| Compound | Symmetry | Functional | α (VB spin splitting) [eV Å] |
|---|---|---|---|
| ClAlO5 | No. 15 | ML-r2SCAN + SOC | 0.000 |
| Ca4Zr5Zn6S8O12 | Pcca | ML-r2SCAN + SOC | 0.000 |
| Li2PbRh2O6 | No. 12 | ML-r2SCAN + SOC | 0.000 |
| K3Sc3HfS8 | No. 166 | ML-r2SCAN + SOC | 0.000 |
| Cs6Ce2PtCl10F8 | No. 12 | ML-r2SCAN + SOC | 0.000 |
| ZrBePN | No. 166 | ML-r2SCAN + SOC | 0.000 |
| LaMgAl11O19 | P63mc | ML-r2SCAN + SOC | 0.047 |
| Cs3Na2AgSb2 | No. 166 | ML-r2SCAN + SOC | 0.000 |
| Ca2NbN3 | No. 15 | ML-r2SCAN + SOC | 0.000 |
| Ba4Te3Se4S | No. 14 | ML-r2SCAN + SOC | 0.000 |
| TlCl2 | No. 52 | ML-r2SCAN + SOC | 0.000 |
| Rb3Y2SbTe6 | P212121 | ML-r2SCAN + SOC | 0.254 |